Predictions of a model fitted to DFT (not first-principles results)

Formula & Space group & Method & Young's modulus [GPa] \\
\hline
Ti$_2$BiSrO$_5$N & Pc & ML-DFT-r2SCAN & 153 \\
Y$_2$SrTe$_4$ & Pnma & ML-DFT-r2SCAN & 54 \\
GaZnCu$_2$Y$_4$ & R-3m & ML-DFT-r2SCAN & 91 \\
PtHf$_2$ & Pnma & ML-DFT-r2SCAN & 137 \\
Sr$_6$Sb$_2$N & P2$_1$/c & ML-DFT-r2SCAN & 47 \\
Nb18Fe7Co7 & I41/acd & ML-DFT-r2SCAN & 190 \\
YDyO$_3$ & Pnma & ML-DFT-r2SCAN & 178 \\
Mg$_2$OSe & P4/nmm & ML-r2SCAN+rVV10 & 122 \\
In$_7$GaK & P-43m & ML-r2SCAN+rVV10 & 32 \\
GaSn$_5$P$_2$Pd$_7$Pt$_3$ & P1 & ML-DFT-r2SCAN & 113 \\
SiRuO$_4$ & Cmmm & ML-DFT-r2SCAN & 403 \\
GaZnRh$_3$Ca & P-6m2 & ML-DFT-r2SCAN & 148 \\